However they are worded, all statements below give machine-learned estimates of the named method's results, not calculations or measurements. Some random noise has been added.

With the ML-r2SCAN+rVV10 functional, the relaxed work of adhesion for the Pd(111)/ZnWO4(010) junction incorporating 2.2 atoms of Al per square nanometre (remark: this method failed a lab check: a work of adhesion's change between two substrates) works out to about 1.3 J/m2.
[ML-r²SCAN] The relaxed adhesion energy (work per area to split the interface, minimized over which surface keeps the impurity) for the Pt(111)/YF3(010) boundary decorated with C at a dose of 2.7e14 cm^-2 (remark: not checked against measurements) is about 0.1 J/m2.
Property: relaxed work of adhesion; system: Au(111) bonded to WB(112) with 6.9e14 H atoms per square centimetre in between (remark: this method has passed no lab check, and failed one on pairs that react); ML-r2SCAN+rVV10 value: 1.58 J/m2.
Turning to Bi(0001) on YB6(111) with 2.6 atoms of S per square nanometre trapped beneath the film (remark: not checked against measurements), the ML-r²SCAN film-substrate work of separation (including relaxation, with the impurity remaining on the surface where it is more stable) amounts to 0.03 J/m2.
The ML-r2SCAN+rVV10 prediction for the relaxed film-substrate work of separation of Zn(0001)/Li2O(110) with 1.2e15 B atoms per square centimetre between film and substrate (remark: this method failed a lab check: a work of adhesion's change between two substrates) is about 1.02 J/m2.
Using ML-r²SCAN, we find that the relaxed work of separation (cost per unit area of detaching the film, with the impurity on the more favourable face) for the Pd(001)/β-silicon nitride-structured Si3N4(0001) interface after the addition of 1.3e15 atoms/cm² of H (remark: not checked against measurements) is 1.3 J/m2.
The relaxed interfacial work of separation that ML-r2SCAN+rVV10 assigns to an interface holding 5.3e14 Cl atoms per square centimetre between Ni(111) and Y2SiO5(-111) (remark: this method failed a lab check: a work of adhesion's change between two substrates) is 0.47 J/m2.
